None of the values below was calculated or measured; each is a machine-learned estimate of what the named method would yield. Some random noise has been added.

Within the surrogate HSE06 approximation, the neutral binding energy (referenced to the two isolated neutral defects, positive if pairing is favoured) for the first-neighbour pair formed by one Pt atom in an interstitial position and the N_i defect in Si2N2O (Cmc21) takes the value 3.4 eV.
Turning to Pt(111) on rhenium trioxide-type ReO3(110) with Cl at 12.6 atoms per nm² where the two meet (remark: this method has passed no lab check, and failed one on pairs that react), the surrogate r2SCAN+rVV10 relaxed interfacial work of separation amounts to about 0.9 J/m².
Density functional theory with surrogate HSE06 puts the trapping energy (energy released when the neutral cluster binds one more neutral interstitial) for one Au atom in an interstitial position added to a monovacancy with one Sn substituted in its first shell in Ge at 4.3 eV.
Density functional theory with surrogate r2SCAN puts the interfacial work of separation (both surfaces relaxed, impurity retained by the one that binds it more strongly) for Ta-ended Ta2B(001) (CuAl2 structure) coated with Nb(110), with an amount of F equivalent to 0.67 ML at the boundary (remark: not checked against measurements) at 1.4 J/m2.
With the surrogate r2SCAN functional, the relaxed work of separation for W2C(101) (ζ-Fe2N structure) covered first with an amount of H equivalent to 1/2 ML and then with Au(001) (remark: not checked against measurements) works out to about 1.7 J/m2.
Surrogate r2SCAN puts the work of separation after relaxation for Sn(100)/Ti-ended 312 MAX-type Ti3SiC2(0001) with O at 1.20 monolayer coverage between film and substrate (remark: not checked against measurements) at 0.3 J/m2.
If you need the interfacial segregation energy (energy at the preferred interface site, taking the semiconductor interior as zero) for substitutional C located at the Ge(110)/HfSi2 boundary (remark: an idealized interface), surrogate r2SCAN gives -1.07 eV.
The short answer is that the surrogate r2SCAN solute segregation energy (energy with the dopant at its preferred interface site less that with it in the semiconductor) for interstitial Au sitting between the AuSn film and the Si(110) surface (remark: an idealized interface) is -2.49 eV.
The value we adopt for the surrogate r2SCAN solute segregation energy (energy with the dopant at its preferred interface site less that with it in the semiconductor) of an extra Pt atom between lattice sites at an interface site in the EuSi2/Ge(110) stack (remark: an idealized interface) is -3.7 eV.
Within surrogate r2SCAN, the dopant segregation energy (positive if the dopant prefers the semiconductor interior to every interface site) for P on the Ge sublattice at the plane of contact between Hf5Si3 and Ge(110) (remark: an idealized interface) comes to -2.07 eV.
Q: What is the surrogate HSE06 incremental interstitial binding energy for a vacant site bordered by four Sb in substitutional positions in germanium after capturing Mo at an interstitial site (remark: all defects neutral)? A: 1.57 eV.
This section concerns the V (bcc)/Si(110) interface with In on the Si sublattice (remark: an idealized interface), whose best-site segregation energy (interface minus semiconductor interior) in surrogate r2SCAN is about -1.22 eV.
For reference, the surrogate HSE06 defect-pair binding energy for a vacant Ga site and a single Te atom replacing Sb in adjacent positions in the GaSb (F-43m) lattice (remark: all defects neutral) is 0.9 eV.
Note that the surrogate r2SCAN best-site segregation energy (interface minus semiconductor interior) for an interstitial Cr atom at the plane of contact between Mo3Si and Si(111) (remark: an idealized interface) is about -1.9 eV.
Surrogate HSE06 interstitial binding energy (relative to the existing neutral cluster and a distant neutral interstitial, positive if bound) for a single S interstitial bound to a cluster of one Se substituted next to a vacancy in Ge (Fd-3m): 3.25 eV.
Surrogate HSE06 puts the pair dissociation energy (energy needed to split the neutral pair into isolated neutral defects) for a single S atom replacing F paired with S at an interstitial site at nearest-neighbour distance in CaF2 (Fm-3m) at 2.7 eV.
